ML estimates for possibly hypothetical materials (not calculations)

At the ML-r2SCAN level, K₄In₄Ge₁₉ [P4̄3n] (temperature: 300) shows an isotope-pure κph at room temperature, averaged over directions (BTE, r2SCAN) of 2.63 W m-1 K-1.
At the ML-r²SCAN+U level, double perovskite Nd₂NiRuO₆ (at 300 K) shows a lattice thermal conductivity κl in the absence of isotopic disorder of 5.6 W m-1 K-1.
According to ML-r²SCAN+U, RbMnF4 [P21/c] (at 300 K) has a lattice thermal conductivity κl in the absence of isotopic disorder of 1.09 W m-1 K-1.
According to ML-r²SCAN+rVV10, Rb3SeS2 [Immm] has an isotope-pure κph at room temperature, averaged over directions (BTE, r2SCAN) of 0.94 W m-1 K-1.
At the ML-r2SCAN level, Sr₃Cu₃Te₄Se₂O₁₈ [P1] (at 300 K) shows a lattice thermal conductivity κl in the absence of isotopic disorder of 1.27 W m-1 K-1.
At the ML-r2SCAN level, Na₃Au₅S₄ [R3̄m] shows an isotope-pure κph at room temperature, averaged over directions (BTE, r2SCAN) of 0.74 W m-1 K-1.
According to ML-r2SCAN, RbCuSiS3 [P4cc] (temperature: 300) has an isotope-pure κph at room temperature, averaged over directions (BTE, r2SCAN) of 0.75 W m-1 K-1.
At the ML-r²SCAN+rVV10 level, CaEr₂Te₄ [P2/m] (at 300 K) shows a lattice thermal conductivity κl in the absence of isotopic disorder of 3.7 W m-1 K-1.
According to ML-r2SCAN, Sr₂ZnZrS₅ [Cmc2₁] (at 300 K) has a lattice thermal conductivity κl in the absence of isotopic disorder of 1.70 W m-1 K-1.
According to ML-r²SCAN+rVV10, Cs2CuCl4 [P4/mmm] (at 300 K) has a lattice thermal conductivity κl in the absence of isotopic disorder of 0.66 W m-1 K-1.
At the ML-r²SCAN+rVV10 level, Li2Mo2O7 [Cmc21] (at 300 K) shows a lattice thermal conductivity κl in the absence of isotopic disorder of 3.09 W m-1 K-1.
According to ML-r²SCAN+U, Mn₁₅Si₁₇O₄₈ [P1] (at 300 K) has a lattice thermal conductivity κl in the absence of isotopic disorder of 2.58 W m-1 K-1.
According to ML-r²SCAN+rVV10, Na₃ScNiAs₄ [R3̄] has an isotope-pure κph at room temperature, averaged over directions (BTE, r2SCAN) of 1.52 W m-1 K-1.
According to ML-r²SCAN+rVV10, InGaS₃ [Cmc2₁] (at 300 K) has a lattice thermal conductivity κl in the absence of isotopic disorder of 5.7 W m-1 K-1.
At the ML-r2SCAN level, cupric chromate [Pnna] (temperature: 300) shows an isotope-pure κph at room temperature, averaged over directions (BTE, r2SCAN) of 3.7 W m-1 K-1.
According to ML-r2SCAN, babingtonite (Ca₂Fe₂Si₅O₁₄(OH)) (at 300 K) has a lattice thermal conductivity κl in the absence of isotopic disorder of 3.5 W m-1 K-1.
According to ML-r²SCAN+rVV10, CsSn3As3 [Pnma] has an isotope-pure κph at room temperature, averaged over directions (BTE, r2SCAN) of 1.48 W m-1 K-1.
At the ML-r²SCAN+U level, HfTi₄Co₂Sn₃O₁₈ [I4₁/amd] (at 300 K) shows a lattice thermal conductivity κl in the absence of isotopic disorder of 3.5 W m-1 K-1.
According to ML-r²SCAN+U, FeScSO6 [P42nm] (at 300 K) has a lattice thermal conductivity κl in the absence of isotopic disorder of 6.9 W m-1 K-1.
According to ML-r²SCAN+rVV10, Ge₂TaO₆ [C2] has an isotope-pure κph at room temperature, averaged over directions (BTE, r2SCAN) of 3.6 W m-1 K-1.
At the ML-r2SCAN level, ordered CdSe₀.₂₅S₀.₇₅ [P4̄3m] shows an isotope-pure κph at room temperature, averaged over directions (BTE, r2SCAN) of 8.7 W m-1 K-1.
At the ML-r2SCAN level, Ca₂OsO₄ [P1] (at 300 K) shows a lattice thermal conductivity κl in the absence of isotopic disorder of 4.3 W m-1 K-1.
According to ML-r²SCAN+rVV10, Sr11Y3Sc3C2S19 [R-3c] (at 300 K) has a lattice thermal conductivity κl in the absence of isotopic disorder of 1.71 W m-1 K-1.
According to ML-r2SCAN, Ga3SiCN3 [Pm] has an isotope-pure κph at room temperature, averaged over directions (BTE, r2SCAN) of 153 W m-1 K-1.
According to ML-r²SCAN+rVV10, Rb2Mg3Se9 [P212121] (temperature: 300) has an isotope-pure κph at room temperature, averaged over directions (BTE, r2SCAN) of 0.60 W m-1 K-1.
At the ML-r²SCAN+rVV10 level, ordered SbTe₀.₅S₂.₅ [P2₁/m] (at 300 K) shows a lattice thermal conductivity κl in the absence of isotopic disorder of 1.07 W m-1 K-1.
At the ML-r2SCAN level, BaCaTiO4 [Pnma] (at 300 K) shows a lattice thermal conductivity κl in the absence of isotopic disorder of 2.33 W m-1 K-1.
At the ML-r²SCAN+U level, Li2NiMn3O8 [R-3m] (at 300 K) shows a lattice thermal conductivity κl in the absence of isotopic disorder of 25.3 W m-1 K-1.
At the ML-r2SCAN level, MgAl2GeN4 [Pmn21] (at 300 K) shows a lattice thermal conductivity κl in the absence of isotopic disorder of 96 W m-1 K-1.
According to ML-r2SCAN, sodium lithium sulfate [P31c] (at 300 K) has a lattice thermal conductivity κl in the absence of isotopic disorder of 1.62 W m-1 K-1.
According to ML-r2SCAN, strontium orthogermanate [Fddd] (temperature: 300) has an isotope-pure κph at room temperature, averaged over directions (BTE, r2SCAN) of 5.3 W m-1 K-1.
According to ML-r2SCAN, Lu2SiO5 [P21/c] (at 300 K) has a lattice thermal conductivity κl in the absence of isotopic disorder of 3.3 W m-1 K-1.